Estimated by a model fitted to DFT

[ML-r2SCAN+rVV10] Pnma TiSi(001) on P-1 HfZrO4(101) [baddeleyite (-101)] (remark: this method failed a lab check: work of separation): interfacial work of separation = 1.5 J/m^2
[ML-r2SCAN+rVV10] TaSe3(001) (P21/m) on top of Na2O(111) (Fm-3m) (remark: this method failed a lab check: work of separation): interfacial work of separation = 0.47 J/m^2
[ML-r2SCAN+rVV10] MnO2(110) (P42/mnm) on top of CuGaSe2(101) (I-42d): interfacial work of separation = 1.15 J/m^2
[ML-r2SCAN+rVV10] TiRu(111) (Pm-3m) on top of Nb2AlC(0001) (P63/mmc): interfacial work of separation = 4.91 J/m^2
[ML-r2SCAN+rVV10] Si2N2O(010) (Cmc21) on top of AlAsO4(0001) (P3121): interfacial work of separation = 2.24 J/m^2
[ML-r2SCAN+rVV10] CoSi(110) (P213) on top of TmTl(110) (Pm-3m): interfacial work of separation = 2.58 J/m^2
[ML-r2SCAN+rVV10] Bi2Ir2O7(110) (Fd-3m) on top of LaCuOSe(102) (P4/nmm) (remark: this method failed a lab check: work of separation): interfacial work of separation = 1.42 J/m^2
[ML-r2SCAN+rVV10] Tm(10-10) (P63/mmc) on top of NdTe(100) (Fm-3m): interfacial work of separation = 1.48 J/m^2